Neural-network predictions for materials that may not exist (not calculations):

crystal  symmetry  case  method  remark  result
RhGaS3  Pnma  neutral sulfur monovacancy, S-rich  ML-r2SCAN  -  defect formation energy 2.6 eV
a-(SiO2)0.759(B2O3)0.149(ZrO2)0.092  -  -  ML-r2SCAN+rVV10  a learned potential made the glass  density 2.3 g/cm^3
La2MgRu2  P4/mbm  (100) surface  ML-r2SCAN  -  vacuum work function 2.8 eV
Ir2ReHf15Y3O41  P-1  -  ML-HSE06  -  clamped-ion dielectric permittivity ε(∞) 4.7
MgLi2F4  R-3m  -  ML-r2SCAN  -  valence-band hole effective mass 6 m_e
W5Cu2Sc4  P3  -  ML-PBEsol  -  electrical resistivity at 300 K 78 micro-ohm cm
Bi5In4Mg3  C2/m  -  ML-r2SCAN+rVV10  -  ωp 3.7 eV
TiN (100) contact to SnSe2 monolayer  -  -  ML-r2SCAN+rVV10  -  work of separation without relaxation 1.2 J/m2
In4Rh2O9  P-3c1  -  ML-HSE06  -  clamped-ion dielectric permittivity ε(∞) 5.1
Ca3SeS2  Fm-3m  -  ML-r2SCAN+rVV10  -  average electron effective mass 0.4 m_e
VTaO5  Cc  (010) surface plane  ML-r2SCAN  -  surface energy γ 0.9 J/m2
ZrN (100) contact to ZrSe2 monolayer  -  -  ML-r2SCAN+rVV10 with HSE06 band edges  this method failed a lab check  n-type Schottky barrier 0.2 eV
Ag2Pt2Ca5  Cmce  -  ML-r2SCAN  -  electrical resistivity at 300 K 29 micro-ohm cm
RuAl2 (001)/tetragonal BaTiO3 (110) heterointerface  -  -  ML-r2SCAN+rVV10 with HSE06 band edges  -  valence band lineup (film measured from the substrate) 3.4 eV
AlScSr2O5  Cmc21  -  ML-r2SCAN  -  average electron effective mass 0.8 m_e
Ge6H14CuW2O5  C2/c  -  ML-r2SCAN+rVV10  -  average electron effective mass 5 m_e
W in Al at 850 K  -  -  ML-r2SCAN  -  segregation free energy at grain boundaries (ΔF_seg) -0.3 eV
TaW2Zn  Cmcm  (101) surface  ML-PBEsol  -  vacuum work function 4.6 eV
Pd2CuZn2Ga  Pmc21  -  ML-HSE06  -  estimated bandgap energy 0.0 eV
SnBaN2  P-1  (1-11) surface plane  ML-r2SCAN+rVV10  -  surface energy γ 0.9 J/m2
amorphous Co34Fe31Zr29Nb6 alloy (at.%)  -  -  ML-r2SCAN  a learned potential made the glass; the modulus is about 15% above a fully relaxed glass's  modulus of elasticity 113 GPa
Rh2Ag2InMg9  C2  -  ML-r2SCAN  -  estimated bandgap energy 0.0 eV
Bi2SmBTeO5  P213  -  ML-r2SCAN  -  static dielectric constant κ 24
amorphous Si48Ta34Mg18 oxide  -  -  an ML model of a learned potential  -  density 4.3 g/cm^3
Cu2ZnSi  Fm-3m  (110) surface  ML-r2SCAN  -  hydrogen adsorption energy calculated with the r²SCAN functional -0.1 eV
V7LaAcO21  P1  -  ML-r2SCAN  -  bulk modulus B 38 GPa
a-(ZrO2)0.516(La2O3)0.151(BaO)0.226(Lu2O3)0.107  -  -  ML-r2SCAN with HSE06's shift  a learned potential made the glass; this method failed a lab check  estimated Tauc band gap 5.2 eV
C7H5Br2O2As  C2/m  -  ML-r2SCAN+rVV10  -  average electron effective mass 3 m_e
amorphous Sb34Ga10As14Se42  -  -  ML-r2SCAN+D3  a learned potential made the glass  estimated Eg (without band tails) 1.3 eV
Pt6Ag3Cu3In4Al2  Pnma  -  ML-r2SCAN  -  estimated bandgap energy 0.0 eV
In2Ba3Te6  C2/c  -  ML-r2SCAN+rVV10 and PBEsol  -  static dielectric constant κ 15
a-Si0.81Sr0.19O1.36N0.3  -  -  ML-r2SCAN  a learned potential made the glass  estimated Eg (with band tails) 3.6 eV